{"compound": "Mo(110)/Al-terminated LiAlO2(101) interface", "method": "ML-r²SCAN+rVV10", "metal–substrate distance [angstrom]": 1.74}
{"compound": "Tl(0001) on CaCO3(10−14) (calcite structure)", "method": "ML-r²SCAN+rVV10", "metal–substrate distance [angstrom]": 2.79}
{"compound": "Ca(111)/LaOCl(001) interface", "method": "ML-r²SCAN+rVV10", "metal–substrate distance [angstrom]": 2.55}
{"compound": "Ag(111)/HfSi2(101) interface", "method": "ML-r²SCAN+rVV10", "metal–substrate distance [angstrom]": 1.95}
{"compound": "Cu(111)/LaScO3(010) interface", "method": "ML-r²SCAN+rVV10", "metal–substrate distance [angstrom]": 1.88}
{"compound": "Co(0001) on WC-ended W2C(110) (ζ-Fe2N structure)", "method": "ML-r²SCAN+rVV10", "metal–substrate distance [angstrom]": 1.42}
{"compound": "Pb(111)/N-terminated Ta2N(−12−11) interface", "method": "ML-r²SCAN+rVV10", "metal–substrate distance [angstrom]": 1.80}
{"compound": "Ir(111)/TiO2-terminated SrTiO3(001) interface", "method": "ML-r²SCAN+rVV10", "metal–substrate distance [angstrom]": 2.16}
{"compound": "Mo(110)/W-terminated W2B(001) interface", "method": "ML-r²SCAN+rVV10", "metal–substrate distance [angstrom]": 2.27}
{"compound": "Rh(001)/PtSi(210) interface", "method": "ML-r²SCAN+rVV10", "metal–substrate distance [angstrom]": 1.46}
{"compound": "CuPd(110) on ReO3(110) (rhenium trioxide structure)", "method": "ML-r²SCAN+rVV10", "metal–substrate distance [angstrom]": 1.65}
{"compound": "Al3Sc(111)/MoB(110) interface", "method": "ML-r²SCAN+rVV10", "metal–substrate distance [angstrom]": 1.75}